Surrogate-model predictions

Task: estimate the surrogate HSE06 result for a complex of the C self-interstitial and interstitial Li in 4H-SiC.
Answer: association energy (positive means attraction) for Fermi energy at mid-gap 1.03 eV